# Predictions of a model fitted to DFT for real and hypothetical materials

With ML-r²SCAN+rVV10 with HSE06 band edges, we obtain for a NaF (100) [Fm3̄m]/BaO (100) [Fm3̄m] junction a valence band offset Ev(NaF) − Ev(BaO) of -4.20 eV.